Output of a DFT surrogate for materials that may not exist (not calculations).

We ran ML-r2SCAN on Be4BO4N in P6_3, hexagonal and found that its mean linear thermal expansion at 300 K is 4.4 ppm/K.

We ran ML-r2SCAN on AuTi4Se8 in R-3m, rhombohedral and found that its bulk modulus is 41.4 GPa.

We ran ML-r2SCAN on Na3Al16Ge2WC in Cmmm, orthorhombic and found that its bulk modulus is 68 GPa.

When 57SiO2–27CaO–16SrO glass (mol%) is calculated with ML-r2SCAN+rVV10 (remark: a learned potential made the glass), the density is 3.01 g/cm³.

When Pt2CuB in Pnma is calculated with ML-r2SCAN, the estimated band gap is 0.00 eV.

When a (100)-oriented H2CdGeO4 surface in I-4, tetragonal (from the bulk band edges) is calculated with ML-r2SCAN, the ionization potential is 8.13 eV.

We ran ML-r2SCAN on Pd5In3 in Cmmm and found that its plasma frequency is 5.51 eV.

When Pt7Al6Si8 in Im-3m, cubic is calculated with ML-r2SCAN, the bulk modulus is 166 GPa.